Surrogate-model predictions

Compound; Space group; System; Functional; Result
monoclinic HfO2; P21/c; complex of the Cd_Hf substitutional defect and one Sr atom in place of a host Hf atom at nearest-neighbour separation; ML-predicted HSE06; energy released by the reaction Cd_Hf(-1) + Sr_Hf(0) → Cd_Hf–Sr_Hf(-1) 1.19 eV
silicon; -; complex of Ga on the Si site and a Se atom occupying a Si site; ML-estimated HSE06; charge-neutral pair binding energy 1.89 eV
Si2N2O; -; Ru_int with charge +2, orthorhombic; ML-predicted r2SCAN; hopping barrier for long-range diffusion 0.82 eV
4H-SiC; -; nearest-neighbor pair of substitutional Se on the C sublattice and substitutional Al on the C sublattice; ML-HSE06; fixed-charge binding energy for Al_C(-1) + Se_C(+2) → Al_C–Se_C(+1) 0.93 eV